| formula | space group | case | theory | remark | result |
|---|---|---|---|---|---|
| single-layer PtSe2 on a CoSi2(110) electrode | - | - | ML-r2SCAN+rVV10 | - | unrelaxed W_sep 1.03 J/m2 |
| tetragonal Ti5NiIr4 | No. 123 | (201)-oriented surface | ML-r²SCAN | - | E_surf 2.13 J/m2 |
| tetragonal SrNdAlO4 | No. 107 | - | ML-r²SCAN | - | hole eff. mass 1.69 m_0 |
| trigonal SrRu2O6 | No. 162 | migration of the strontium interstitial, ion charge: 2, path: the easiest | ML-HSE06 on a learned potential's paths | - | migration barrier Em 0.87 eV |
| melt-quenched amorphous bismuth lanthanum yttrium silicon oxide (Bi0.5La0.22Y0.21Si0.07O1.535) | - | - | ML-r2SCAN+rVV10 | a learned potential made the glass | Young modulus 57 GPa |
| Cr2Se (2L) | - | - | ML-r2SCAN+rVV10 | this method failed a lab check | work of separation 0.413 J/m2 |
| Zn0.375Cd0.625Se/Zn0.3125Mg0.6875S0.0625Se0.9375 on InP(001) | - | - | ML-HSE06 + SOC | this method failed a lab check | conduction band step from Zn0.375Cd0.625Se to Zn0.3125Mg0.6875S0.0625Se0.9375 0.84 eV |
| cubic La(111) grown on tetragonal CoPt(101), fit 2 | - | - | ML-r2SCAN+rVV10 | this method failed a lab check | work of separation 3.49 J/m2 |
| SrF2(110) (fluorite type)–Ti(0001) interface | - | - | ML-r2SCAN+rVV10 | this method failed a lab check | work of separation 0.93 J/m2 |
| interface of Si0.21875Ge0.78125 with Si0.84375Ge0.15625, strained to In0.325Ga0.675As (110) | - | - | ML-HSE06 + SOC | this method failed a lab check | valence band step from Si0.84375Ge0.15625 to Si0.21875Ge0.78125 0.36 eV |
| interface of β-AlGaO3 with β-Ga2O3, strained to β-Al0.5Ga1.5O3 (−201) | - | - | an ML model of a dielectric-dependent hybrid + SOC | this method failed a lab check | conduction band step from β-AlGaO3 to β-Ga2O3 -0.86 eV |
| rhombohedral Rb4SrBr6 | No. 167 | (10-11)-oriented surface | ML-r2SCAN+rVV10 | - | ionization potential (IP) 5.80 eV |
| trigonal Nd2O2Se(01-11) grown on cubic InP(111)A, fit 3 | - | - | ML-r2SCAN+rVV10 | this method failed a lab check | work of separation 0.87 J/m2 |
| orthorhombic SrPtAuSn2 | No. 35 | - | ML-r²SCAN | - | estimated bandgap 0.00 eV |
| melt-quenched amorphous Se-La (17 at.% La, balance Se) | - | - | ML-r²SCAN | a learned potential made the glass | dielectric constant κ (static) 15.1 |
| interface of β-Al0.5Ga1.5O3 with β-Al1.25Ga0.75O3, strained to β-In0.5Ga1.5O3 (001) | - | - | an ML model of a dielectric-dependent hybrid + SOC | this method failed a lab check | valence band step from β-Al1.25Ga0.75O3 to β-Al0.5Ga1.5O3 0.24 eV |